Machine-learning estimates for possibly hypothetical materials

ML-DFT-r2SCAN gives the (103) facet of tetragonal ScTa2Al4 intermetallic (I4/mmm) a surface energy of 2.1 J/m2.
ML-DFT-r2SCAN gives the (10-14) facet of rhombohedral Ba3Ca6Bi2Pd18 intermetallic (R3m) a surface energy of 0.9 J/m2.